Predictions of a model fitted to DFT for real and hypothetical materials (not first-principles results):

We ran an ML model of the study of adsorption in HSE06 (starting from r²SCAN's structures) on a (001)-oriented Fe₇Ir₂₂Sn₇ surface (space group C2/m, no. 12) and found that its adsorption energy of OH by HSE06 is 0.46 eV.
We ran ML-r²SCAN+U on Fr₂KPdF₆ (space group I4/mmm, no. 139) (remark: without LO-TO splitting) and found that its highest zone-center phonon is 555 cm⁻¹.
When β-Ga₂O₃(100) covered by YGa₆ is calculated with ML-r2SCAN meta-GGA, the interface energy is -0.48 J/m².
When a (001)-oriented H₃S₂ surface (space group C2/c, no. 15) is calculated with ML-r²SCAN+rVV10, the surface energy is 0.15 J/m².
We ran ML-r2SCAN meta-GGA on Ga₅C₃N (space group P6₃mc, no. 186) and found that its electron effective mass is 0.245 electron masses.
We ran ML-HSE06 hybrid DFT on a (10-1)-oriented zirconium germanate surface (space group P2/c, no. 13) (from the bulk band edges) and found that its ionization energy is 8.46 eV.
We ran ML-r²SCAN+rVV10 on amorphous In75Ga15Mg10 oxide (remark: a learned potential made the glass) and found that its formation energy is -1.90 eV/atom.
We ran ML-r2SCAN meta-GGA on Cs₂Cu₃Ag₅Se₇ (space group I2₁2₁2₁, no. 24) and found that its bulk modulus is 36.2 GPa.
When NiCoF₆ (space group C2, no. 5) is calculated with ML-r²SCAN+U and PBEsol+U, the static dielectric constant is 7.2.
When Ca3PdPt2 (space group Cmmm) is calculated with ML-r²SCAN, quasi-harmonic to first order, the mean linear thermal expansion at 300 K by r2SCAN is 15.0 10⁻⁶/K.
When amorphous Al₂₆.₅Mg₁₆.₉O₅₆.₆ is calculated with ML-r2SCAN meta-GGA (remark: a learned potential made the glass), the static dielectric constant is 8.8.
When TiAl(101) on CaF2(110) (fluorite structure) is calculated with ML-r²SCAN+rVV10 (remark: this method failed a lab check), the work of separation is 0.70 J/m².